Machine-learning estimates, not calculations

## I4/mcm Mo2B(001)/P6/mmm HfB2(11-20) junction
estimated r2SCAN+rVV10 results
interface separation energy: 4.98 J/m2

## P6322 Ni3N(0001) on I4/mmm In(110)
estimated r2SCAN+rVV10 results
interface separation energy: 2.84 J/m2